Surrogate-model predictions

Calculations on the ZrRu(100)/Na4OI2(001) interface with surrogate r2SCAN+rVV10 (remark: this method failed a lab check: work of separation) yield an interface separation energy of 0.99 J/m^2.